Estimates from a network trained on simulations for materials that may not exist:

orthorhombic Ni$_{2}$Sn in Pnma, neutral nickel monovacancy, Ni-rich limit
functional: ML-r2SCAN
formation energy: 0.19 eV